Q: What does an ML model of the study of a defect (r2SCAN+rVV10, against HSE06's band edges) give for a Fe-for-Ba substitution in triclinic Ba3Ra6Ge2Se4S6 (P-1, no. 2) (remark: further charges may be stable)?
A: The ΔEf of the defect at midgap under optimal growth conditions for its formation is 2.09 eV.

Q: What does ML-r2SCAN+rVV10 give for the Mg(10-10)/single-layer ZrS2 junction?
A: The Wad (unrelaxed) is 1.13 J m⁻².

Q: What does ML-r2SCAN meta-GGA give for TeSc2O6 (P-31m)?
A: The high-frequency dielectric constant ε∞ (r2SCAN) is 4.31.

Q: What does ML-r2SCAN meta-GGA give for Pr2SiO4(PtN2) (P-1)?
A: The isotopically pure average lattice thermal conductivity at 300 K (r2SCAN, BTE) is 3.4 W/(m·K).

Task: estimate the ML-r2SCAN+U+rVV10 result for rhombohedral CuFe2O6 (copper iron oxide) (R3m, no. 160).
Answer: bulk modulus K 158 GPa

Q: What does ML-r2SCAN+rVV10 give for the (102) surface of MgSnS3 (Pnma) (from the bulk band edges)?
A: The E_vac − E_VBM is 6.60 eV.

Q: What does ML-r2SCAN+rVV10 give for the (101) face of tetragonal TiMnSb2 (titanium manganese antimonide) (I4/mmm, no. 139)?
A: The electron work function is 4.54 eV.

Task: estimate the ML-r2SCAN meta-GGA result for HfTi2O6 (C2/c) (at 300 K).
Answer: phonon thermal conductivity of the isotopically pure crystal 4.5 W/(m·K)

Q: What does ML-HSE06 + spin-orbit coupling give for the interface of Ge with InGaP (In fraction 0.6875), coherently strained to (001)-oriented GaAs (remark: this method failed a lab check)?
A: The hole barrier from the first layer into the second layer is 0.90 eV.

Task: estimate the ML-r2SCAN+rVV10 result for the monoclinic InTaO4(110)/rhombohedral MoS2(0001) interface (remark: this method failed a lab check).
Answer: work of separation per unit area 0.35 J m⁻²

Q: What does ML-r2SCAN meta-GGA give for a stack with a mixed oxide of rubidium (50%) and ytterbium (50%) between amorphous SiO2 and amorphous HfO2 at a coverage of 3.6×10¹⁴ cations/cm² (remark: a learned potential made the glass; this method failed a lab check; the HfO2 is largely crystalline)?
A: The threshold-voltage change (ΔVTH) is -1.212 V.

Task: estimate the ML-HSEsol result for cubic Re3Sn4Te3 (rhenium tin telluride) (Im-3m, no. 229).
Answer: high-frequency dielectric constant ε∞ 20.5